Approximate values: calculated results with some random noise added.

The value we adopt for the approximate r2SCAN (VASP, unrelaxed) segregation energy with respect to a bulk site of the amorphous Ti$_{0.50}$(Si,Ge)0.50 contact to Si$_{0.5}$Ge$_{0.5}$ with Ge replaced by Ga at film site 6 (neighbouring atoms 1 Ti, 4 Ge and 1 Si, sample 11) is -0.2 eV.
According to approximate HSE06 + spin-orbit coupling, the segregation energy with respect to a bulk site for As for Ge in the film (site 2, with 4 Ti, 1 Ge and 1 Si as neighbours) at a contact of amorphous Ti0.62(Si,Ge)0.38 on Si0.5Ge0.5, sample 2 equals -1.41 eV.
Based on approximate HSE06 + spin-orbit coupling, the segregation energy with respect to a bulk site for sample 4 of silicon contacted by amorphous Co$_{0.50}$Si$_{0.50}$ with the Si atom at site 3 of plane 1 (adjacent to 3 Co and 2 Si) replaced by C is estimated at about 0.82 eV.
For Si-site P at the junction of amorphous Ti$_{0.50}$(Si,Ge)0.50 with Si$_{0.5}$Ge$_{0.5}$ (sample no. 15, layer 2, site no. 1, local environment: 2 Ge, 2 Si), approximate r2SCAN (VASP, relaxed) gives the segregation energy with respect to a bulk site as about -0.7 eV.
The approximate r2SCAN (VASP, relaxed) number for the segregation energy with respect to a bulk site of sample 10 of silicon contacted by amorphous Ti$_{0.50}$Si$_{0.50}$ with the Si atom at site 1 of plane 1 (adjacent to 1 Ti and 4 Si) replaced by In is -0.7 eV.
With exchange and correlation described by approximate HSE06 (VASP, unrelaxed), the segregation energy with respect to a bulk site for wide model 9 of the a-Ti$_{0.50}$(Si,Ge)0.50/Si$_{0.5}$Ge$_{0.5}$ interface with C_Ge in plane 2 (site 5, first shell of 3 Ge and 1 Si) is 0.35 eV.
